Estimated by a model fitted to DFT

{"compound": "fluorite-type cobalt disilicide", "space_group": "#225", "system": "V_Si-mediated Mo_Si diffusion", "method": "surrogate r²SCAN", "migration barrier [eV]": 2.07}
{"compound": "fcc aluminium", "space_group": "#225", "system": "V_Al-mediated Sr_Al diffusion", "method": "ML-estimated r²SCAN", "migration barrier [eV]": 1.36}
{"compound": "rock-salt magnesium monoxide", "space_group": "#225", "system": "migration of the scandium interstitial, +3 charge state", "method": "estimated r²SCAN", "migration barrier [eV]": 2.12}
{"compound": "HfSiO4", "space_group": "I41/amd", "system": "Co migration by the interstitial mechanism, zircon-type, charge +3", "method": "ML-predicted r²SCAN", "migration barrier [eV]": 1.01}
{"compound": "wurtzite beryllium monoxide", "space_group": "#186", "system": "migration of the tantalum interstitial, +3 charge state", "method": "ML-estimated r²SCAN", "migration barrier [eV]": 2.18}
{"compound": "diamond-cubic carbon", "space_group": "#227", "system": "migration of the iron interstitial, neutral", "method": "surrogate HSE06", "migration barrier [eV]": 1.83}
{"compound": "zinc-blende cadmium(II) telluride", "space_group": "#216", "system": "migration of the gold interstitial, +1 charge state", "method": "ML-estimated r²SCAN", "migration barrier [eV]": 0.48}
{"compound": "Y3Al5O12", "space_group": "Ia-3d", "system": "vanadium migration by the interstitial mechanism, garnet, charge 0", "method": "ML-predicted HSE06", "migration barrier [eV]": 0.78}